Estimates from a network trained on simulations for real and hypothetical materials.

compound	theory	remark	electron barrier from the first layer into the second [eV]
junction between β-(AlxGa1−x)2O3 (x = 0.25) and β-(InxGa1−x)2O3 (x = 0.25), (−201) orientation, at the in-plane lattice constant of β-Al0.25In0.25Ga1.5O3	an ML model of a dielectric-dependent hybrid with spin–orbit coupling	this method failed a lab check	-0.43
junction between PbGeO3 and CaZrO3, (001) orientation, at the in-plane lattice constant of SrHfO3	an ML model of a dielectric-dependent hybrid with spin–orbit coupling	this method failed a lab check	3.92